Machine-learning estimates, not calculations

At the ML-r2SCAN+rVV10 level, a LuPO₄(110)/HfSiO₄(110) junction shows a work of separation of 1.43 J/m². At the ML-r2SCAN+rVV10 level, a SnS₂(0001)/Ga₂AsP(112) [zincblende (110)] junction shows a work of separation of 0.21 J/m². At the ML-r2SCAN+rVV10 level, a VB₂(101̄2)/ScSe(100) junction shows a work of separation of 2.14 J/m². According to ML-r2SCAN+rVV10, a NaBiO₃(0001)/Ca₃Ti₂O₇(110) junction has a work of separation of 0.68 J/m². According to ML-r2SCAN+rVV10, a MoSi₂(110)/Mo₂C(010) junction has a work of separation of 4.42 J/m². According to ML-r2SCAN+rVV10, an Au(111)/Bi₂Ir₂O₇(100) junction has a work of separation of 1.08 J/m². At the ML-r2SCAN+rVV10 level, a RuB₂(100)/ZrGeTe₄(010) junction (remark: this method failed a lab check: work of separation) shows a work of separation of 0.98 J/m². According to ML-r2SCAN+rVV10, Sr(001) deposited on CaMoO₄(112) (remark: this method failed a lab check: a work of adhesion's change between two substrates) has a work of separation of 1.05 J/m².